* cerium zirconium carbide (CeZr2C3) [P-3m1]: ML-r²SCAN (remark: without LO-TO splitting) highest zone-center phonon 602 cm⁻¹
* melt-quenched amorphous silicon scandium magnesium oxynitride (Sc/(Si+Sc+Mg) = 0.32, Mg/(Si+Sc+Mg) = 0.26, N/(N+O) = 0.23): ML-r²SCAN (remark: a learned potential made the glass) formation energy -2.7 eV/atom
* Pd(111)/B-terminated ZrB2(0001) interface: ML-r2SCAN+rVV10 (remark: this method failed a lab check) work of separation 4.7 J/m²
* yttrium zirconium nitride (Y4Zr2N5) [Immm]: ML-HSE predicted band gap 0.0 eV
* barium hafnium molybdenum oxide (Ba5HfMoO10) [R-3m], (01-12) slab: an ML model of the study of adsorption in HSE06 (starting from r2SCAN's structures) adsorption energy of OH by HSE06 0.6 eV
* FeF3 [P2221]: ML-HSE electronic permittivity 2.5
* lithium rhenium oxide (LiReO4) [I41/acd], (101) slab: ML-r²SCAN ionization energy 8.1 eV
* amorphous Si39Ta38Fe23 oxynitride with 55% N: ML-r2SCAN with HSE06's shift (remark: a learned potential made the glass; this method failed a lab check) predicted Tauc gap 3.4 eV
* beryllium tin arsenide (BeSnAs2) [I-42d], (101) slab, from the bulk band edges: ML-r²SCAN ionization energy 4.8 eV
* Al0.3125Ga0.6875As/Si0.78125Ge0.21875 on Si0.5Ge0.5(110): ML-HSE06+SOC (remark: this method failed a lab check) hole barrier from the first layer into the second 0.0 eV
* Ba3LuO4RuSc [P4/nmm], (001) slab: ML-r2SCAN+rVV10 surface energy 0.4 J/m²
* SiAl [P4/mmm]: ML-r2SCAN, from the Fermi surface mean plasma frequency 9.3 eV
* copper scandium oxide (CuSc3O5) [P-1]: ML-r²SCAN shear modulus 55 GPa
* manganese titanium germanide (Mn2TiGe) [Fm-3m]: ML-r²SCAN predicted band gap 0.0 eV
* a-Hf0.7Ta0.3O2.15 deposited on SiGe3: ML-r2SCAN with hybrid band edges (remark: a learned potential made the glass; this method failed a lab check) electron barrier 1.9 eV
* FrHgAlTe3 [P21/c], (110) surface: ML-r²SCAN ionization energy 4.6 eV
* crystalline PtW on amorphous ZrO2 with 4.5 O/nm² between them: ML-r²SCAN (remark: a learned potential made the glass) unrelaxed work of separation 3.1 J/m²
* amorphous Al84Te16 oxide: ML-r²SCAN (remark: a learned potential made the glass) static dielectric constant 10
* SrIn2P2(10-10)/RuAl2(001) junction: ML-r2SCAN+rVV10 (remark: this method failed a lab check) work of separation 1.3 J/m²
* NiAl(110)/WO3(−101) interface: ML-r2SCAN+rVV10 (remark: this method failed a lab check) work of separation 0.8 J/m²
* Sb(0001)/LaScO3(010) interface: ML-r2SCAN+rVV10 (remark: this method failed a lab check) work of separation 0.8 J/m²
* lithium beryllium oxide (Li6BeO4) [P63mc], Be–Li exchange defect, charge: 0: ML-r2SCAN+rVV10 energy to exchange two nearby atoms 1.3 eV
* I41/a BaMoO4(001) on Pmn21 Ag3PS4(100): ML-r2SCAN+rVV10 (remark: this method failed a lab check) work of separation 0.5 J/m²
* intermetallic Mo5Ru3Al2 [P4/mmm], (001) slab: ML-r²SCAN surface energy 2.5 J/m²